Estimated by a model fitted to DFT

Q: What does ML-r²SCAN+rVV10 give for Cmcm NaAlF4(010) on Fm-3m SnF3(100)?
A: The work of interfacial separation is 0.3 J/m².